crystal & space group & case & theory & remark & result \\
\hline
Si11H13N3O3 & No. 4 & - & ML-HSE06 & - & estimated energy gap 3.87 eV \\
amorphous Cu76Nb13Zr11 & - & - & ML-r2SCAN & a learned potential made the glass & dens. 8.49 g cm⁻³ \\
thortveitite-type scandium disilicate (111) covered by iridium(111) & - & - & ML-r2SCAN+rVV10 with HSE06 band edges & - & Ec − EF at the interface 2.73 eV \\
glassy Sn–Si–Se–S (48 at.% Sn, 7 at.% Si, 34 at.% Se and 11 at.% S) & - & - & ML-r2SCAN+D3 & a learned potential made the glass & formation energy -0.22 eV/atom \\
ordered LuSbTe1.5Se1.5 & No. 11 & - & ML-r2SCAN+rVV10 & without LO-TO splitting & highest optical phonon frequency at Γ 200 1/cm \\
c-BN(110) with a zirconium trialuminide overlayer & - & - & ML-r2SCAN with HSE06 band edges & this method failed a lab check & Ec − EF at the interface 2.66 eV \\
glassy SiYAlOx (Si:Y:Al = 42:35:23) & - & - & an ML model of a learned potential & - & dens. 3.50 g cm⁻³ \\
CrVPO4N & No. 5 & - & ML-r2SCAN & - & estimated energy gap 0.76 eV \\
Si0.375Ge0.625/Si0.6875Ge0.28125Sn0.03125 heterostructure grown on Ge(001) & - & - & ML-HSE06 + SOC & this method failed a lab check & VBO (Si0.375Ge0.625 relative to Si0.6875Ge0.28125Sn0.03125) 0.15 eV \\
Hf in the Ag matrix (T = 500 K) & - & - & ML-r2SCAN & - & intergranular segregation free energy -0.10 eV \\
Hf4CN3 & P63/mmc & (10-12) surface & ML-r2SCAN & - & work function Φ 3.30 eV \\
(001)-oriented Zr8Sr16Ba9O25Se2S14 surface & No. 139 & - & ML-r2SCAN & - & ionisation energy 4.98 eV \\
TaHS2 & P63/mmc & Sn on Ta's site & ML-DD-RSH-CAM & further charges may be stable & (0/+) defect level above the top of the valence band 0.66 eV \\
Al2HgMn6Pd3 & No. 24 & - & ML-PBEsol & - & bulk modulus K 142 GPa \\
amorphous Se60Ta40 oxide & - & - & an ML model of a learned potential & - & dens. 4.87 g cm⁻³ \\
(210)-oriented HfAg2SiO5 surface & No. 33 & - & ML-r2SCAN & - & ionisation energy 5.84 eV \\